At the ML-HSE06 level, At2GeLa2 (space group P-3m1) shows an estimated band-gap energy of 0.64 eV. According to ML-r2SCAN on a learned potential's paths, Sr vacancy migration in CdP2Sr2 (space group Cmc2_1) (ion charge: 3, path: the easiest) has a migration energy barrier of 1.09 eV. At the ML-r²SCAN level, Sr2O(CN2) (space group R-3m) shows a static dielectric constant ε_0 of 9.5. According to ML-r²SCAN, Ca4Ga12Ir (space group Im-3m) has an estimated band-gap energy of 0.00 eV.